Estimated by a model fitted to DFT

## BaTiF6(10-10) with a Co2Si(001) overlayer
estimated r²SCAN+rVV10 results
remark: this method failed a lab check: work of separation
separation work: 0.4 J m-2

## ZnSiAs2(100) with a TiRu(100) overlayer
estimated r²SCAN+rVV10 results
remark: this method failed a lab check: work of separation
separation work: 2.9 J m-2

## MgH2(101) with a LaZn(110) overlayer
estimated r²SCAN+rVV10 results
remark: this method failed a lab check: work of separation
separation work: 1.1 J m-2

## cubic ZnS(100) with a SrBi2Ta2O9(100) overlayer
estimated r²SCAN+rVV10 results
separation work: 1.5 J m-2

## AlB2(0001) with an Y5Ge3(10-10) overlayer
estimated r²SCAN+rVV10 results
separation work: 3.4 J m-2

## monoclinic MoO2(010) with a NbTe4(100) overlayer
estimated r²SCAN+rVV10 results
separation work: 0.4 J m-2

## P63mc AlN(0001)B on R-3 Ba2BiSbO6(0001)
estimated r²SCAN+rVV10 results
separation work: 2.6 J m-2

## P6222 TaGe2(0001) on R-3m Ca2PI(0001)
estimated r²SCAN+rVV10 results
remark: this method failed a lab check: work of separation
separation work: 0.5 J m-2

## Pm-3m LaPb3(111) on P-6m2 TaN(10-10)
estimated r²SCAN+rVV10 results
separation work: 1.2 J m-2

## SiO2(001) [P41212] with a PbBr2(100) overlayer
estimated r²SCAN+rVV10 results
separation work: 1.6 J m-2

## Ge4As2Te7(0001) with a Cu3Al(021) overlayer
estimated r²SCAN+rVV10 results
remark: this method failed a lab check: work of separation
separation work: 1 J m-2

## ZrNi3(0001) with a Ti2AlN(0001) overlayer
estimated r²SCAN+rVV10 results
separation work: 4.7 J m-2